Estimates for ideal, clean interfaces

Ti2C(111) on top of Ti(0001) was studied in estimated r2SCAN+rVV10, where its work of separation equals 4.85 J/m².

Rh2S3(010) on top of SrN6(011) was studied in estimated r2SCAN+rVV10, where its work of separation equals 0.73 J/m².

Within estimated r2SCAN+rVV10, I4/mmm NbPd3(001) on P63/mmc AuSn(0001) is found to have a work of separation of 2.96 J/m².

Within estimated r2SCAN+rVV10, Cmmm BiTi8O7(010) on P4/mmm NbRu(101) is found to have a work of separation of 3.01 J/m².

Fm-3m TbAs(100) on I4/mcm Ta2B(101) was studied in estimated r2SCAN+rVV10, where its work of separation equals 2.51 J/m².

Within estimated r2SCAN+rVV10, OsSi(100) on top of SiO2(001) [I-42d] is found to have a work of separation of 2.56 J/m².

Re(10-10) on top of NiMnSb(100) was studied in estimated r2SCAN+rVV10, where its work of separation equals 3.88 J/m².

SrNbO3(101) on top of NdS2(100) was studied in estimated r2SCAN+rVV10 (remark: this method failed a lab check: work of separation), where its work of separation equals 1.96 J/m².